Surrogate-model predictions

compound  case  method  remark  (2−/−) thermodynamic transition level above the valence band edge [eV]
ferroelectric orthorhombic HfO2  lithium–magnesium defect pair (Li_Hf–Mg_Hf)  ML-estimated hybrid DFT (HSE06)  shallow levels aren't counted  1.66